Task: estimate the ML-r2SCAN result for Rh3SiSn2 in P-62m.
Answer: ħω_p 4.61 eV

Task: estimate the ML-r2SCAN+D3 result for amorphous As36Ge7Se57 (remark: a learned potential made the glass).
Answer: energy of formation (E_form) -0.05 eV/atom